crystal, space group, case, method, remark, result
Sr4Cd2Hf3O10S2, P21/c, (100) surface, ML-r²SCAN, -, ionization energy 6.07 eV
Hf19H20ISO3, P1, -, ML-r²SCAN+rVV10, -, bulk modulus 130 GPa
Nb2Ca3O8, C2/m, "(111) surface, from the bulk band edges", ML-r²SCAN, -, ionization energy 6.79 eV
MoGeAl, Fdd2, (111) surface, ML-r²SCAN, -, surface energy 1.88 J/m2
Sc3In in contact with InGaP2(110), -, -, ML-r²SCAN with HSE06 band edges, this method failed a lab check, electron barrier 0.69 eV
amorphous (MgO)0.827(Al2O3)0.047(SiO2)0.063(TiO2)0.063, -, -, an ML model of a learned potential, -, density 3.00 g/cm³
Ra9Al2In4O18, P21, -, "ML-HSE06 with spin-orbit coupling where it matters, over all directions", -, mean electron effective mass 0.38 m_e
CaMnP2S8, P-1, -, ML-r²SCAN+U, -, predicted band gap 0.38 eV
amorphous (TiO2)0.66(GeO2)0.34, -, -, ML-r²SCAN+rVV10, a learned potential made the glass, formation energy -2.74 eV/atom
ZnCdAs4, Cc, Cd_As defect, ML-DD-RSH-CAM, further charges may be stable, transition level above valence band (+1/0) 0.90 eV
Co(10-10)–ZrS2 monolayer interface, -, -, ML-r²SCAN+rVV10 with HSE06 band edges, this method failed a lab check, electron barrier 0.50 eV
MgS/AlAsP (25% P) heterojunction grown on GaAs(001), -, -, ML-HSE06 + spin-orbit coupling, this method failed a lab check, hole barrier from the first layer into the second -2.10 eV